Estimated by a model fitted to DFT

film of SrCu2O2 (100) on B6O (01-12) / estimated r2SCAN+rVV10 / work of separation: 2.38 J/m²
I4/mmm SnF4(001) on I-4 ZnAl2Te4(100) / estimated r2SCAN+rVV10 / work of separation: 0.67 J/m²